Learned estimates of DFT results for materials that may not exist.

1. Li<sub>2</sub>AuSbSe<sub>4</sub> (I-4, no. 82): ML-DFT-HSE06 estimated energy band gap 1.26 eV
2. Na2TlYCl6 (R-3): ML-DFT-HSE06 estimated energy band gap 5.43 eV
3. MgCo<sub>2</sub>Cu<sub>3</sub>AsF<sub>19</sub> (P2<sub>1</sub>/c, no. 14): ML-DFT-HSE06 estimated energy band gap 2.88 eV
4. Sc<sub>3</sub>Al<sub>5</sub>O<sub>12</sub> (Ia-3d, no. 230): ML-DFT-HSE06 estimated energy band gap 5.92 eV
5. Ca3P2 (R-3c): ML-GW (G0W0@r2SCAN) estimated energy band gap 2.61 eV
6. FeF<sub>5</sub> (Cmc2<sub>1</sub>, no. 36): ML-HSE06+D3 estimated energy band gap 3.43 eV
7. LiSr<sub>2</sub>IrO<sub>6</sub> (P2<sub>1</sub>/c, no. 14): ML-DFT-HSE06 estimated energy band gap 0.62 eV
8. Sc<sub>4</sub>Hf<sub>2</sub>Sn<sub>6</sub>O<sub>19</sub>N<sub>2</sub> (C2/m, no. 12): ML-DFT-HSE06 estimated energy band gap 3.29 eV
9. EuAg<sub>2</sub>At<sub>12</sub>Ru<sub>2</sub>I<sub>2</sub> (P2<sub>1</sub>/c, no. 14): ML-DFT-HSE06 estimated energy band gap 0.18 eV
10. Ag<sub>5</sub>PSe<sub>4</sub>Cl<sub>2</sub> (Amm2, no. 38): ML-DFT-HSE06 estimated energy band gap 1.75 eV
11. Na<sub>4</sub>AgAlGe<sub>2</sub>Se<sub>8</sub> (C2, no. 5): ML-HSE06+D3 estimated energy band gap 2.46 eV
12. TlAl<sub>3</sub>Sb<sub>2</sub>S<sub>2</sub> (R3m, no. 160): ML-HSE06+D3 estimated energy band gap 0.92 eV